Estimated by a model fitted to DFT

Formula  Method  Remark  Work of interfacial separation [J m⁻²]
Hf2Te(001) deposited on MgCl2(0001)  estimated r2SCAN+rVV10  this method failed a lab check: work of separation  0.25